Approximate values: calculated results with some random noise added.

[approximate r²SCAN+rVV10 with HSE06 band edges] The valence band step from the top layer to the bottom layer for a vertical phosphorene/SnSe2 heterostructure of monolayers (remark: unreliable, as it has next to no gap; this method failed a lab check: barrier for holes) is -0.71 eV.
Our approximate r²SCAN+rVV10 with HSE06 band edges estimate of the valence band step from the top layer to the bottom layer for a vertical SbI3/GaSe heterostructure of monolayers (remark: this method failed a lab check: barrier for holes) is 0.27 eV.
The valence band step from the top layer to the bottom layer that approximate r²SCAN+rVV10 with HSE06 band edges assigns to a vertical WSTe/MoS2 heterostructure of monolayers (remark: this method failed a lab check: barrier for holes) is about -1.8 eV.
Using approximate r²SCAN+rVV10 with HSE06 band edges, we find that the valence band step from the top layer to the bottom layer for a vertical PtSeTe/ZrSSe heterostructure of monolayers (remark: unreliable, as it has next to no gap; this method failed a lab check: barrier for holes) is about -0.56 eV.
In the approximate r²SCAN+rVV10 with HSE06 band edges description of a vertical BiOCl/GeBi2Te4 heterostructure of monolayers (remark: this method failed a lab check: barrier for holes), the valence band step from the top layer to the bottom layer is 2.97 eV.
